ML-HSE gives NaAgSc2O4 (space group P6_3/mmc, #194) an estimated band gap with spin-orbit coupling of 4.10 eV.